Estimates only: a machine-learned model predicted what each named method would give, and no value below is a calculation or measurement. Some random noise has been added.

System: an interface holding Cr impurities at 6.2e14 cm⁻² between CoAl(110) and MoB2(01-12) (remark: not checked against measurements); functional: ML-r2SCAN; relaxed work of separation: 4.00 J/m^2.
The predicted dopant segregation energy (best interface site relative to the semiconductor interior, negative if the interface is preferred) for an interstitial H atom where BeAu meets Si(111) (remark: an idealized interface), using ML-r2SCAN, is -0.4 eV.
The ML-HSE06 result for the binding energy Eb (neutral defects, energy cost of separating the pair) of Ni_{Ge}-Clᵢ in diamond-cubic germanium (Fd3̄m, cubic) is 0.67 eV.
[ML-HSE06] The complex binding energy (neutral defects, energy cost of separating the pair) for Br on Si's site next to Pt on Ge's site in zinc-blende SiGe (F-43m, an ordered alloy) is about 1.5 eV.
Property: work of adhesion (energy per area to part the interface into relaxed surfaces, leaving the impurity where the energy is lower); system: the Al(001)-on-TaSi2(0001) interface carrying N at a coverage of 1/3 ML (remark: not checked against measurements); ML-r2SCAN value: 2.01 J/m^2.
Estimated complex binding energy for neutral defects (positive if bound) for substitutional Ca on the Si site adjacent to substitutional Ag on the Si site in zinc-blende Si0.5Ge0.5 (F-43m, no. 216, compositionally ordered alloy) (ML-HSE06): 0.57 eV.
